These calculated values have been blurred a little, so none is exact.

Method: approximate hybrid DFT (HSE06); property: impurity energy difference (In0.5Al0.5P bulk minus In0.5Ga0.5P bulk); structure: Zn substituting for Al, Ga or In at the In0.5Al0.5P/In0.5Ga0.5P(001) interface (1.55×10¹⁴ per cm²); value: about 0.21 eV.
We consider the In0.5Ga0.5As/InP(001) heterojunction, for which the approximate DFT (r2SCAN) barrier height for electrons going from InP to In0.5Ga0.5As is about -0.3 eV.
The value we adopt for the approximate hybrid DFT (HSE06) binding energy of the complex (neutral pair from neutral constituents, > 0 is attractive) of a calcium atom occupying a gallium lattice site paired with a cadmium atom occupying a gallium lattice site in GaN is about 0.02 eV.
The table lists the approximate hybrid DFT (HSE06) binding energy of the complex (neutral pair from neutral constituents, > 0 is attractive) for a calcium atom occupying an aluminum lattice site paired with a lithium atom occupying an aluminum lattice site in AlN as 0.9 eV.
Our approximate hybrid DFT (HSE06) estimate of the binding energy of the complex (E_F = E_v + E_g/2, > 0 is attractive) for a barium atom occupying a hafnium lattice site paired with a barium atom occupying a hafnium lattice site in monoclinic HfO2 is 0.35 eV.
The interface segregation energy with respect to a bulk-like site in In0.5Ga0.5As that approximate DFT (r2SCAN) assigns to the In0.5Ga0.5As/InP(001) heterojunction with an interfacial H interstitial (1.43×10¹⁴ per cm²) is 0.0 eV.
In the approximate r2SCAN with HSE06 band edges description of a Zn3Sb gate on a-Al2O3 (remark: a learned potential made the glass; doubtful), the hole barrier height is about 4.4 eV.
The value we adopt for the approximate DFT (r2SCAN) energy of segregation from the silicon interior to the interface of Si0.5Ge0.5 on (111) Si with Ga substitution for either Ge or Si at the interface (1.95×10¹⁴ per cm²) (remark: the alloy is an ordered stand-in) is about -0.33 eV.
In the approximate hybrid DFT (HSE06) description of a hafnium atom occupying an aluminum lattice site paired with a zinc atom occupying an aluminum lattice site in AlN, the binding energy of the complex (Hf(Al)^0 + Zn(Al)^- → (Hf(Al)–Zn(Al))^-, > 0 is attractive) is 0.1 eV.
The entry for a substitutional antimony impurity paired with a substitutional selenium impurity in Si records the approximate DFT (r2SCAN) ε(+/0) − E_v as about 0.54 eV.
The entry for a magnesium atom occupying a silicon lattice site paired with a zirconium atom occupying a silicon lattice site in alpha-quartz SiO2 (No. 154) (remark: Mg_Si–Zr_Si(0) has rearranged away from the named sites; the host may rearrange around Mg_Si–Zr_Si(0); the host may rearrange around Mg_Si(0)) records the approximate hybrid DFT (HSE06) binding energy of the complex (neutral pair from neutral constituents, > 0 is attractive) as 2.07 eV.
